Estimates, from a fitted model

For each compound: ML-estimated band gap E_g [electron-volts]; ML-estimated volume per atom [Å³]; ML-estimated Debye temperature [K]
Ta2V1.25P0.75PbO11, 2.62 14.2 340
CsBaAsSe$_{3.2}$S$_{0.8}$, 2.09 33 146
SrGa$_{2}$Se$_{4}$, 2.93 27 223
K$_{2}$P$_{2}$SO$_{5}$, 5.11 18.0 273
K$_{2}$AgGaSb$_{2}$, 0.87 31 186
Y$_{0.9}$Gd$_{0.1}$AlO$_{3}$ [Pnma, no. 62], 7.50 10.3 695
SnTi0.95Pt0.05Te4, 0.15 29 172
HgS$_{0.98}$Se$_{0.02}$, 1.43 24 148
EuSm2S3.84Li0.16, 1.62 24 266
Cs$_{2}$NiSe$_{8}$, 1.18 31 143
Ba$_{0.15}$Sr$_{0.85}$O [Fm$\bar{3}$m, no. 225], 5.10 17.6 391
B0.29Ga0.71N, 4.07 10.0 724
Zr2S0.98N2O0.02 [P63/mmc], 2.91 14.4 504
Li$_{1.09}$Cu$_{0.91}$ZnSnS$_{4}$, 1.89 21 317
BaZn$_{0.6}$Mn$_{0.4}$O$_{2}$, 2.68 16.2 308
CsH$_{2}$(BrO$_{3}$)$_{3}$, 5.23 15.7 208
SrGaH$_{5}$ [P2$_{1}$, no. 4], 4.32 12.3 343
BaLi$_{2}$SiSe$_{4}$, 3.21 25 232
Ga$_{4}$Te$_{0.7}$Se$_{2.3}$, 1.38 24 237
SrLiCO$_{3}$F, 6.71 13.2 407
EuYO$_{3}$ [Cmcm, no. 63], 3.82 14.3 418
Na$_{2}$Be(GeSe$_{3}$)$_{2}$, 2.41 25 194
SiPS, 2.11 21 282
Rb$_{4}$PbSe$_{3}$, 2.00 39 126
InO$_{6}$RhSr$_{2}$, 1.03 13.1 394
K$_{0.96}$Zr$_{0.04}$I, 4.64 44 131
Mg$_{2}$Al$_{2}$Se$_{2}$S$_{3}$, 3.58 21 311
CuIn$_{0.59}$Ga$_{0.41}$Te$_{2}$, 1.12 28 208
SrSbSe$_{3}$ [P2$_{1}$2$_{1}$2$_{1}$, no. 19], 1.31 28 190
Ir$_{0.9}$Sb$_{0.672}$As$_{0.168}$Se, 1.01 19.2 305
RbCa$_{18}$Zr$_{3}$AlO$_{26}$, 5.80 14.1 558
Hg$_{0.25}$Zn$_{0.75}$O, 2.35 12.8 288